# Approximate values from a learned model for materials that may not exist (not first-principles results)

With ML-r2SCAN+rVV10, we obtain for Rh(001) on TeO2(101) (paratellurite structure) (remark: this method failed a lab check) a work of separation of 1.43 J/m².
Calculations on the Co(0001)/β-NaFeO2-type MgSiN2(100) interface with ML-r2SCAN+rVV10 (remark: this method failed a lab check) yield a work of separation of 2.31 J/m².
Calculations on the Tl(0001)/Ta-terminated ε-Fe2N-type Ta2N(0001) interface with ML-r2SCAN+rVV10 (remark: this method failed a lab check) yield a work of separation of 2.40 J/m².
Calculations on the In(101)/scheelite-type PbWO4(101) interface with ML-r2SCAN+rVV10 (remark: this method failed a lab check) yield a work of separation of 0.41 J/m².
With ML-r2SCAN+rVV10, we obtain for the Ni(111)/Mg-terminated cubic perovskite-type KMgF3(001) interface (remark: this method failed a lab check) a work of separation of 0.59 J/m².
With ML-r2SCAN+rVV10, we obtain for the Ni(111)/Ga-terminated 211 MAX-type Ti2GaC(0001) interface (remark: this method failed a lab check) a work of separation of 3.97 J/m².
Calculations on the Sr(001)/MnP-type PtSi(210) interface with ML-r2SCAN+rVV10 (remark: this method failed a lab check) yield a work of separation of 2.21 J/m².
Calculations on the Pd(001)/FeSi-type RhSi(001) interface with ML-r2SCAN+rVV10 (remark: this method failed a lab check) yield a work of separation of 3.91 J/m².